Estimated by a model fitted to DFT

Within ML-estimated r2SCAN+rVV10, LaOS(110) deposited on InSe(0001) [P6_3/mmc] is found to have a work per unit area to separate the interface into two free surfaces of 0.4 J/m^2. Within ML-estimated r2SCAN+rVV10, hexagonal MoTe2(0001) deposited on Bi2Se3(0001) is found to have a work per unit area to separate the interface into two free surfaces of 0.3 J/m^2. Within ML-estimated r2SCAN+rVV10, rhombohedral MoS2(0001) deposited on hexagonal CuAlO2(10-10) is found to have a work per unit area to separate the interface into two free surfaces of 0.4 J/m^2. Within ML-estimated r2SCAN+rVV10, Pt3Sn(111) on LaPO4(001) (monazite structure) (remark: this method failed a lab check: a work of adhesion's change between two substrates) is found to have a reversible work per unit area to separate the interface into two free surfaces of 0.7 J/m^2. Pt5Se4(001) deposited on Rb2S5(001) was studied in ML-estimated r2SCAN+rVV10 (remark: this method failed a lab check: work of separation), where its work per unit area to separate the interface into two free surfaces equals 0.6 J/m^2. LaSn3(110) deposited on SrTiO3(110) was studied in ML-estimated r2SCAN+rVV10 (remark: this method failed a lab check: work of separation), where its work per unit area to separate the interface into two free surfaces equals 1.2 J/m^2. Within ML-estimated r2SCAN+rVV10, Zr3AlN(001) deposited on WP2(021) is found to have a work per unit area to separate the interface into two free surfaces of 3 J/m^2. Fd-3m Si(110) on Fd-3m ZnAl2O4(110) was studied in ML-estimated r2SCAN+rVV10, where its work per unit area to separate the interface into two free surfaces equals 1.6 J/m^2.